Estimates, from a fitted model

Columns: ML-estimated band gap [electron volts]; ML-estimated linear thermal expansion coefficient [ppm/°C]; ML-estimated room-temperature thermal conductivity [W/(cm K)]
Na6InP3 = 1.35 27.4 0.017
Na2Si2Hg2.4Zn0.6S8 = 2.89 13.0 0.0062
Zr0.9Ta1.1N3.03O0.12 = 1.70 6.7 0.048
V0.96Ti0.04O0.89N = 1.34 7.6 0.073
Cs2ZnSe8 = 1.90 28.9 0.0047
Tl2Se0.1S0.9Br6 = 2.21 34.8 0.0045
YbP0.3V0.7S4 = 1.26 12.3 0.015
CsYCdTe3 (#63) = 1.83 22.0 0.0072
Ga15Gd3O37Ti5 = 3.45 8.5 0.025
Sn3WS6 = 1.34 15.9 0.013
ordered K0.5Li0.5Br = 7.03 40.9 0.015
SiHg2Se4 = 1.61 9.9 0.0062
Ag15N4O16Cl3 (I-43d) = 2.60 24.7 0.0060
CsErHgSe3 = 2.47 18.2 0.0058
Ag0.47K0.03GePb1.75O4 = 3.06 12.8 0.010
Sc0.2In0.8N (#186) = 1.74 5.0 0.20
ordered Cs0.5Rb0.5Cl = 8.11 42.3 0.009
Na2Se2O7 = 4.63 27.6 0.020
ScBi2Te2IF4 = 1.02 17.9 0.009
RbMnSbSe3 = 1.37 20.4 0.0078
SrZr4(PO4)6 = 5.73 5.5 0.031
Ca3.6Tm0.4As3 = 1.33 15.5 0.014
P0.92Zn0.08 = 1.52 10.2 0.045
CsIn0.24W1.76O6 = 3.46 12.9 0.016